Rough figures, taken from calculations and perturbed at random.

For the lowest energy found relative to the nearest-neighbour configuration for defects 2.95 Å apart in charge state -1 for a Mg–As defect pair (Mg_C–As_C) in diamond (carbon), the approximate DFT (r2SCAN) value is 0.29 eV.
Within the approximate r2SCAN+rVV10 approximation, the work of separation without relaxation for monolayer PtSe2/Zn(0001) takes the value about 0.11 J/m2.
The approximate DFT (r2SCAN) functional places the binding energy (positive means attraction) for (Ge_Si–Na_i)^{-} from Ge_Si^{0} + Na_i^{-} for a Na–Ge defect pair (Na_i–Ge_Si) in α-quartz silica (P3_221) (remark: the host may rearrange around Ge_Si–Na_i(-1); the host may rearrange around Na_i(-1)) at about 2.71 eV.
Modelling crystalline Ta3Zr on amorphous ZrO2 with 4.5 O/nm² between them (remark: a learned potential made the glass) with approximate DFT (r2SCAN), one finds that the ideal work of separation with unrelaxed surfaces is about 3.4 J/m2.
The predicted E(interstitial in Si0.5Ge0.5 bulk) − E(main interface site) for the oxygen interstitial defect at the interface formed by Si0.5Ge0.5 on the (001) face of silicon (1.69·10¹⁴ at./cm²) (remark: the alloy is an ordered stand-in), using approximate DFT (r2SCAN), is about -0.02 eV.
In the case of crystalline Hf3YN4/Al2O3 (remark: a learned potential made the glass), the ideal work of separation with unrelaxed surfaces from approximate DFT (r2SCAN) is about 2.0 J/m2.
In the approximate r2SCAN+rVV10 with HSE06 band edges description of F-43m GaN(110) on P-3m1 HfS2(0001), the band offset CBM(GaN) − CBM(HfS2) is 1.55 eV.
Density functional theory with approximate r2SCAN (Ansatz, unrelaxed, spin orbit: False) puts the dopant segregation energy referenced to the bulk for substitutional In on Si site 10, coordinated by 4 Ti and 3 Si, on the film side of the interface between Si and amorphous Ti0.50Si0.50 (wide sample 10) at about -1.80 eV.
Entry for Si0.5Ge0.5 on Ge(001) with a substitutional B impurity (Ge or Si site) at the interface (0.78·10¹⁴ at./cm²) (remark: the alloy is an ordered stand-in): approximate DFT (r2SCAN) bulk-to-interface segregation energy ΔE_seg (Si0.5Ge0.5 bulk reference) = -0.06 eV.
Our approximate r2SCAN+rVV10 with HSE06 band edges estimate of the EF − Ev at the interface for monolayer MoS2/V(100) (remark: the sheet didn't stay whole; this method failed a lab check: a barrier's change between two contacts, against spectra) is 0.3 eV.
The approximate hybrid DFT (HSE06) prediction for the ΔEm ([1 -1 -1] direction) of vacancy-assisted diffusion of substitutional S on O sites in Y3Al5O12 (YAG) (Ia-3d, garnet, q=0) (remark: At the highest saddle the closed shell isn't the lowest electronic state) is about 3.50 eV.
This section concerns interstitial Sn in the amorphous film of an a-Ti0.50Si0.50/Si contact (site 1, 4 Ti and 5 Si neighbors, sample 12), whose change in electron barrier height (ΔΦB,n) in approximate r2SCAN (VASP, relaxed) is about -0.05 eV.
Here the migration energy (Em) for three-dimensional transport for vacancy-assisted diffusion of substitutional Be on Y sites in Y2O3 (yttrium oxide) (Ia-3, bixbyite, q=-4) (remark: The guest and the vacancy have formal charges of one sign, so they may repel, and be kept together only by the definition) is given by approximate hybrid DFT (HSE06) as about 2.55 eV.
